## LaSb3O9 (space group Cmcm), Fe on Sb's site
ML-DD-RSH-CAM results
remark: further charges may be stable
transition level above valence band (+1/0): 0.96 eV

## Cs2CdGeTe4 (space group P-6), Pr on Cd's site
ML-HSE06 hybrid DFT results
remark: further charges may be stable; 4f levels left out
transition level above valence band (+1/0): 1.29 eV

## CdCs6GeSb4 (space group No. 11), native Sb interstitial
ML-r²SCAN+rVV10 with HSE06 band edges results
remark: further charges may be stable
transition level above valence band (+1/0): 0.30 eV

## GeO6S2 (space group No. 14), F on the O site
ML-HSE06 hybrid DFT results
remark: further charges may be stable
transition level above valence band (+1/0): 2.49 eV

## TlCu(IO2)3 (space group R3), O vacancy
ML-HSE06 hybrid DFT results
remark: further charges may be stable
transition level above valence band (+1/0): 1.34 eV

## Si (space group No. 227), Sn substitutional
ML-HSE06 hybrid DFT results
remark: further charges may be stable
transition level above valence band (+1/0): 0.01 eV

## KLiS5U2 (space group No. 140), K on the U site
ML-r²SCAN with HSE06 band edges results
remark: further charges may be stable
transition level above valence band (+1/0): 0.45 eV

## AgMgSe3Y (space group No. 63), vacant Se site
ML-DD-RSH-CAM results
remark: further charges may be stable
transition level above valence band (+1/0): 1.24 eV

## GaK5Sn2 (space group No. 11), Ba on the K site
ML-HSE06 hybrid DFT results
remark: further charges may be stable
transition level above valence band (+1/0): 0.60 eV

## MgBe2AlP3 (space group P63mc), P on Mg's site
ML-HSE06 hybrid DFT results
remark: further charges may be stable
transition level above valence band (+1/0): 0.97 eV

## CaMg2P2 (space group No. 164), Zr on the Mg site
ML-HSE06 hybrid DFT results
remark: further charges may be stable
transition level above valence band (+1/0): 1.75 eV

## BaP10Si7 (space group No. 1), Nd on the Ba site
ML-r²SCAN with HSE06 band edges results
remark: further charges may be stable; 4f levels left out
transition level above valence band (+1/0): 1.29 eV

## MgO5RuSr2 (space group No. 36), vacant Ru site
ML-r²SCAN with HSE06 band edges results
remark: further charges may be stable
transition level above valence band (+1/0): 0.60 eV

## CuSe2Y (space group No. 12), N on the Se site
ML-HSE06 hybrid DFT results
remark: further charges may be stable
transition level above valence band (+1/0): 0.01 eV

## S2Sn (space group No. 164), C on the Sn site
ML-r²SCAN+rVV10 with HSE06 band edges results
remark: further charges may be stable
transition level above valence band (+1/0): 0.50 eV

## CsIrO8S2 (space group No. 8), native S interstitial
ML-HSE06 hybrid DFT results
remark: further charges may be stable
transition level above valence band (+1/0): 1.37 eV

## CaO6V2 (space group No. 60), native O interstitial
ML-r²SCAN with HSE06 band edges results
remark: further charges may be stable
transition level above valence band (+1/0): 1.64 eV

## GeAsSe (space group Pnna), Br on Se's site
ML-DD-RSH-CAM results
remark: further charges may be stable
transition level above valence band (+1/0): 1.70 eV

## Al2Mg2Po5 (space group No. 5), Si on the Al site
ML-HSE06 hybrid DFT results
remark: further charges may be stable
transition level above valence band (+1/0): 1.21 eV

## O4VY (space group No. 141), N on the O site
ML-HSE06 hybrid DFT results
remark: further charges may be stable
transition level above valence band (+1/0): 1.48 eV

## GaLiSe3Zn (space group No. 8), Sr on the Li site
ML-r²SCAN+rVV10 with HSE06 band edges results
remark: further charges may be stable
transition level above valence band (+1/0): 2.31 eV

## Gd2O7Pt2 (space group No. 227), native Pt interstitial
ML-HSE06 hybrid DFT results
remark: further charges may be stable
transition level above valence band (+1/0): 1.90 eV

## Ir3MgSb3V2 (space group No. 44), vacant vanadium site
ML-r²SCAN with HSE06 band edges results
remark: further charges may be stable
transition level above valence band (+1/0): 0.46 eV

## BeHgTe2Se2S (space group Pm), interstitial Hg
ML-r²SCAN+rVV10 with HSE06 band edges results
remark: further charges may be stable
transition level above valence band (+1/0): 0.75 eV